Wherever a method is named below, the value is a machine-learned estimate of what it would give, not a calculation or measurement. Some random noise has been added.

Our ML-predicted HSE06 estimate of the binding energy (cost of moving the two defects far apart, all species neutral) for Nb at an interstitial site paired with an extra Cr atom between lattice sites at nearest-neighbour distance in Si is about 1.4 eV.
For the neutral-pair binding energy (positive when the pair is more stable than its separate neutral parts) for one Cl atom in place of a host Si atom with a single Ca atom replacing Si as its nearest neighbour in silicon, the ML-predicted HSE06 value is 3.4 eV.
The ML-predicted HSE06 value of the association energy (energy released on pairing, with all species neutral) for the nearest-neighbour configuration of the B interstitial and an interstitial Ru atom in 4H-SiC is 2.1 eV.
The entry for a layer of Sn(100) on a substrate of CaF2(111) (fluorite structure) with 14.0 atoms of P per square nanometre sandwiched between them (remark: this method failed a lab check: a work of adhesion's change between two substrates) records the ML-predicted r2SCAN+rVV10 relaxed separation energy per unit area as 0.5 J/m2.
